Surrogate-model predictions

Cmcm Ca3VN3(010) on I-42d SiO2(101) by ML-r2SCAN+rVV10 => work of separation 2.12 J/m2
bcc V(111) on top of wurtzite-derived Zn2PN3(100) by ML-r2SCAN+rVV10 (remark: this method failed a lab check: work of separation) => work of separation 3.41 J/m2
P4/mmm PdHg(101) on C2/c Nb2O5(100) by ML-r2SCAN+rVV10 (remark: this method failed a lab check: work of separation) => work of separation 0.76 J/m2
hexagonal MoN(10-11) on top of orthorhombic ScSi(010) by ML-r2SCAN+rVV10 => work of separation 2.68 J/m2
P-43n Ag3PO4(100) on Fd-3m Si(100) by ML-r2SCAN+rVV10 => work of separation 2.6 J/m2
cubic TaN(100) on top of trirutile ZnSb2O6(100) by ML-r2SCAN+rVV10 (remark: this method failed a lab check: work of separation) => work of separation 3.28 J/m2
cubic FeSi(100) on top of P-AuBr(001) by ML-r2SCAN+rVV10 => work of separation 0.95 J/m2
TiSi2(111) [Fddd] on top of fluorite-type NiSi2(111) by ML-r2SCAN+rVV10 => work of separation 1.85 J/m2
orthorhombic Co2Si(101) on top of bcc Nb(110) by ML-r2SCAN+rVV10 => work of separation 5.23 J/m2
cubic FeS2(100) on top of trigonal SrSb2O6(10-12) by ML-r2SCAN+rVV10 => work of separation 0.98 J/m2
hexagonal LaGa2(0001) on top of tetragonal HfO2(100) by ML-r2SCAN+rVV10 (remark: this method failed a lab check: work of separation) => work of separation 1.82 J/m2
orthorhombic ZrTe5(010) on top of hexagonal Ru(0001) by ML-r2SCAN+rVV10 => work of separation 1.47 J/m2
Fm-3m VH2(110) on Fd-3m LaNi2(110) by ML-r2SCAN+rVV10 => work of separation 2.78 J/m2
Nb(110) on SiO2(110) (rutile structure) by ML-r2SCAN+rVV10 (remark: this method failed a lab check: a work of adhesion's change between two substrates) => work of separation 1.76 J/m2
cubic NiAl(111) on top of orthorhombic Fe3Al2Si4(010) by ML-r2SCAN+rVV10 => work of separation 3.65 J/m2
Y(0001)/KMgF3(110) (cubic perovskite structure) interface by ML-r2SCAN+rVV10 (remark: this method failed a lab check: a work of adhesion's change between two substrates) => work of separation 0.9 J/m2